Estimates for ideal, clean interfaces

compound & functional & remark & result \\
\hline
R-3c InF3(01-12) on Pnma Li3PO4(110) & estimated r²SCAN+rVV10 & - & separation work 1.24 J m⁻² \\
cubic LaZn(110)/cubic CdF$_{2}$(110) interface & estimated r²SCAN+rVV10 & this method failed a lab check: work of separation & separation work 2.34 J m⁻² \\
Ir(001) deposited on VSi-terminated V$_{3}$Si(001) & estimated r²SCAN+rVV10 & this method has passed no lab check, and failed one on pairs that react & ideal work of separation (W$_{sep}$) 6.14 J m⁻² \\
Pm-3m Pd3Sn(110) on I-42d AgInS2(110) & estimated r²SCAN+rVV10 & this method failed a lab check: work of separation & separation work 1.69 J m⁻² \\
hexagonal Ru(0001)/rhombohedral IrF$_{3}$(01-12) interface & estimated r²SCAN+rVV10 & this method failed a lab check: work of separation & separation work 1.83 J m⁻² \\
hexagonal AlB$_{2}$(0001)/hexagonal Ta$_{2}$AlC(0001) interface & estimated r²SCAN+rVV10 & - & separation work 6.4 J m⁻² \\
CsCl-type PrCd(110)/cubic ZrMo$_{2}$(110) interface & estimated r²SCAN+rVV10 & - & separation work 3.09 J m⁻² \\
Ru(0001) deposited on YSi(010) & estimated r²SCAN+rVV10 & this method has passed no lab check, and failed one on pairs that react & ideal work of separation (W$_{sep}$) 3.01 J m⁻² \\
Pn-3m Ag2O(110) on Pnma LaInO3(100) & estimated r²SCAN+rVV10 & - & separation work 1.25 J m⁻² \\
orthorhombic Y$_{3}$Ge$_{5}$(001)/TaN(11-20) [P-62m] interface & estimated r²SCAN+rVV10 & - & separation work 1.7 J m⁻² \\
Ga(010) deposited on Sn-terminated Ti$_{2}$SnC(0001) & estimated r²SCAN+rVV10 & this method has passed no lab check, and failed one on pairs that react & ideal work of separation (W$_{sep}$) 1.72 J m⁻² \\
tetragonal TiSb$_{2}$(112)/bcc Nb(110) interface & estimated r²SCAN+rVV10 & - & separation work 3.12 J m⁻² \\
Pna21 CdP2(100) on Fd-3m C(110) & estimated r²SCAN+rVV10 & - & separation work 1.96 J m⁻² \\
trigonal Ti$_{3}$O(10-11)/α-V$_{2}$C(110) interface & estimated r²SCAN+rVV10 & - & separation work 4.94 J m⁻² \\
orthorhombic SrSn(111)/antifluorite Mg$_{2}$Si(110) interface & estimated r²SCAN+rVV10 & this method failed a lab check: work of separation & separation work 1.04 J m⁻² \\
C2/m CoGe(001) on Pmc21 InGaN2(100) [wurtzite (11-20)] & estimated r²SCAN+rVV10 & this method failed a lab check: work of separation & separation work 2.52 J m⁻² \\
cubic YP(100)/tetragonal Ga$_{2}$AsP(001) [zincblende (100)] interface & estimated r²SCAN+rVV10 & this method failed a lab check: work of separation & separation work 1.27 J m⁻² \\
B20 PdGa(100)/bcc Li(110) interface & estimated r²SCAN+rVV10 & - & separation work 1.97 J m⁻² \\
tetragonal TaTe$_{4}$(100)/cubic LaSn$_{3}$(100) interface & estimated r²SCAN+rVV10 & - & separation work 1.15 J m⁻² \\
cubic HfN(100)/monoclinic ScNbO$_{4}$(010) interface & estimated r²SCAN+rVV10 & this method failed a lab check: work of separation & separation work 1.83 J m⁻² \\
rock-salt KH(100)/cubic Cu$_{3}$TaSe$_{4}$(100) interface & estimated r²SCAN+rVV10 & - & separation work 0.87 J m⁻² \\
cubic CoAl(110)/cubic LaCd(111) interface & estimated r²SCAN+rVV10 & - & separation work 2.35 J m⁻² \\
trigonal TiSe$_{2}$(0001)/cubic Cu$_{3}$Au(111) interface & estimated r²SCAN+rVV10 & - & separation work 1.09 J m⁻² \\
orthorhombic Bi$_{2}$GeO$_{5}$(100)/trigonal Cs$_{2}$PtC$_{2}$(10-10) interface & estimated r²SCAN+rVV10 & - & separation work 0.39 J m⁻² \\
Ag(001) deposited on NiSi(210) & estimated r²SCAN+rVV10 & this method has passed no lab check, and failed one on pairs that react & ideal work of separation (W$_{sep}$) 2.24 J m⁻² \\
Zr(0001) deposited on TiSi-terminated Ti$_{5}$Si$_{3}$(10−11) & estimated r²SCAN+rVV10 & this method has passed no lab check, and failed one on pairs that react & ideal work of separation (W$_{sep}$) 3.52 J m⁻² \\
WC-type MoP(0001)/trigonal Ta$_{2}$C(0001) interface & estimated r²SCAN+rVV10 & - & separation work 6.53 J m⁻² \\
F-43m GaAs(110) on Ia-3 Pr2O3(110) & estimated r²SCAN+rVV10 & - & separation work 1.38 J m⁻² \\
pyrite-type PdAs$_{2}$(110)/rhombohedral GeTe(11-20) interface & estimated r²SCAN+rVV10 & this method failed a lab check: work of separation & separation work 1.27 J m⁻² \\
CaCu5-type YCo$_{5}$(0001)/monoclinic TiO(20-1) interface & estimated r²SCAN+rVV10 & - & separation work 3.17 J m⁻² \\
β-Mn-type Mo$_{3}$Al$_{2}$C(100)/hexagonal CdS(11-20) interface & estimated r²SCAN+rVV10 & this method failed a lab check: work of separation & separation work 1.74 J m⁻² \\
orthorhombic Gd$_{3}$NbO$_{7}$(100)/hexagonal LiO(11-20) interface & estimated r²SCAN+rVV10 & - & separation work 1.62 J m⁻² \\